Q: What does ML-r²SCAN give for Sc3Mo2Si3 in P6_3/mcm, no. 193?
A: The bulk resistivity at room temperature is 88 μΩ-cm.